Machine-learning estimates for possibly hypothetical materials (not first-principles results).

Within ML-r²SCAN with HSE06's shift, amorphous Si52Te40P8 oxide (remark: a learned potential made the glass; this method failed a lab check) is found to have an estimated optical gap E$_{opt}$ from Tauc extrapolation of 3.91 eV.
La$_{0.63}$Hf$_{0.37}$O$_{1.685}$ glass was studied in ML-r²SCAN with HSE06's shift (remark: a learned potential made the glass; this method failed a lab check), where its estimated optical gap E$_{opt}$ from Tauc extrapolation equals 5.29 eV.
zirconium oxynitride glass (N/(N+O) = 0.09) was studied in ML-r²SCAN with HSE06's shift (remark: a learned potential made the glass; this method failed a lab check), where its estimated optical gap E$_{opt}$ from Tauc extrapolation equals 4.03 eV.
Within ML-r²SCAN with HSE06's shift, amorphous Sb37Ge21Se42 (remark: a learned potential made the glass; this method failed a lab check) is found to have an estimated optical gap E$_{opt}$ from Tauc extrapolation of 0.63 eV.
Within ML-r²SCAN with HSE06's shift, Mo$_{0.13}$Ag$_{0.1}$Se$_{0.77}$ glass (remark: a learned potential made the glass; this method failed a lab check) is found to have an estimated optical gap E$_{opt}$ from Tauc extrapolation of 1.10 eV.
aluminum oxynitride glass (N/(N+O) = 0.18) was studied in ML-r²SCAN with HSE06's shift (remark: a learned potential made the glass; this method failed a lab check), where its estimated optical gap E$_{opt}$ from Tauc extrapolation equals 4.81 eV.
Within ML-r²SCAN with HSE06's shift, amorphous W53Si47 oxynitride with 38% N (remark: a learned potential made the glass; this method failed a lab check) is found to have an estimated optical gap E$_{opt}$ from Tauc extrapolation of 3.32 eV.
Within ML-r²SCAN with HSE06's shift, Hf$_{0.78}$Al$_{0.16}$Ti$_{0.06}$O$_{1.92}$ glass (remark: a learned potential made the glass; this method failed a lab check) is found to have an estimated optical gap E$_{opt}$ from Tauc extrapolation of 4.50 eV.
amorphous Si64Sr30P6 oxynitride with 35% N was studied in ML-r²SCAN with HSE06's shift (remark: a learned potential made the glass; this method failed a lab check), where its estimated optical gap E$_{opt}$ from Tauc extrapolation equals 5.15 eV.
Al$_{0.78}$Hf$_{0.15}$W$_{0.07}$O$_{1.68}$ glass was studied in ML-r²SCAN with HSE06's shift (remark: a learned potential made the glass; this method failed a lab check), where its estimated optical gap E$_{opt}$ from Tauc extrapolation equals 4.52 eV.
In$_{0.28}$Si$_{0.28}$As$_{0.25}$S$_{0.19}$ glass was studied in ML-r²SCAN with HSE06's shift (remark: a learned potential made the glass; this method failed a lab check), where its estimated optical gap E$_{opt}$ from Tauc extrapolation equals 0.91 eV.
Within ML-r²SCAN with HSE06's shift, Si$_{0.86}$K$_{0.14}$O$_{1.79}$ glass (remark: a learned potential made the glass; this method failed a lab check) is found to have an estimated optical gap E$_{opt}$ from Tauc extrapolation of 7.04 eV.
Zr$_{0.33}$Te$_{0.29}$S$_{0.38}$ glass was studied in ML-r²SCAN with HSE06's shift (remark: a learned potential made the glass; this method failed a lab check), where its estimated optical gap E$_{opt}$ from Tauc extrapolation equals 1.53 eV.
Hf$_{0.62}$Ti$_{0.27}$Ta$_{0.11}$O$_{2.055}$ glass was studied in ML-r²SCAN with HSE06's shift (remark: a learned potential made the glass; this method failed a lab check), where its estimated optical gap E$_{opt}$ from Tauc extrapolation equals 4.32 eV.
zirconium germanium hafnium oxynitride glass (Ge/(Zr+Ge+Hf) = 0.25, Hf/(Zr+Ge+Hf) = 0.2, N/(N+O) = 0.44) was studied in ML-r²SCAN with HSE06's shift (remark: a learned potential made the glass; this method failed a lab check), where its estimated optical gap E$_{opt}$ from Tauc extrapolation equals 3.26 eV.
Within ML-r²SCAN with HSE06's shift, gallium scandium oxynitride glass (Sc/(Ga+Sc) = 0.18, N/(N+O) = 0.2) (remark: a learned potential made the glass; this method failed a lab check) is found to have an estimated optical gap E$_{opt}$ from Tauc extrapolation of 3.37 eV.